Surrogate-model predictions

Substitutional Nb on the Hf site adjacent to Cu at an interstitial site in monoclinic HfO2 was studied in surrogate HSE06, where its binding energy evaluated at the conduction band's bottom equals 0.2 eV. Within estimated r2SCAN, vacancy-assisted Cl on C sites (with V_C) in charge state +3 in 3C-SiC is found to have an activation energy for migration of 4.86 eV. Within ML-estimated HSE06, In at a site normally held by Al immediately neighbouring S occupying one O site in θ-Al2O3 is found to have a binding energy for all-neutral constituents of 0.2 eV.